Machine-learning estimates, not calculations

alpha-quartz SiO2 in P3221, single Be atom replacing Si next to one C atom in an interstitial position by ML-predicted HSE06 (remark: shallow levels aren't counted) => location of ε(-1/-2) above the valence band edge 6.64 eV
bulk 2H-WS2, F on S's site next to Re on W's site by ML-estimated HSE06 (remark: shallow levels aren't counted) => E(+1/0) − E_VBM 0.49 eV
anatase TiO2, P substituting for Ti immediately neighbouring one Sr atom in place of a host Ti atom by surrogate HSE06 (remark: shallow levels aren't counted) => +1/-1 ionization level above the VBM 1.43 eV
monoclinic HfO2 in P21/c, oxygen interstitial beside silver at a hafnium site by estimated HSE06 (remark: shallow levels aren't counted) => ε(-3/-5) above the valence band maximum 3.11 eV
cubic BN, Si on B's site next to Sn on B's site by surrogate HSE06 (remark: shallow levels aren't counted) => 0/-1 charge-state transition energy above the VBM 5.59 eV
diamond, Hf on C's site next to Si on C's site by surrogate HSE06 (remark: shallow levels aren't counted) => thermodynamic charge transition level (+1/0) from the valence band 2.13 eV
wurtzite GaN in P63mc, substitutional La on the Ga sublattice beside substitutional F on the N sublattice by ML-HSE06 (remark: shallow levels aren't counted) => transition level above valence band (+2/0) 2.5 eV
HfZrO4 in Pc, nearest-neighbour configuration of a single Ti atom replacing Hf and an extra C atom between lattice sites, an ordered alloy by ML-estimated HSE06 (remark: shallow levels aren't counted) => thermodynamic -3/-4 level above the valence band 5.31 eV
InGaZnO4 in P2/m, nearest-neighbour configuration of P substituting for O and the Si-on-In substitution, an ordered alloy by estimated HSE06 (remark: shallow levels aren't counted) => energy of the +4/+2 transition above the valence band top 1.25 eV
bixbyite In2O3, Sb on In's site next to interstitial F by estimated HSE06 (remark: shallow levels aren't counted) => ε(+2/+1) referenced to the valence band edge 0.16 eV
wurtzite ZnO, As on O's site next to Re on Zn's site by ML-HSE06 (remark: shallow levels aren't counted) => transition level above valence band (+3/+2) 0.24 eV
silicon, Ag_Si-Bi_Si complex by ML-HSE06 (remark: shallow levels aren't counted) => transition level above valence band (0/-1) 0.74 eV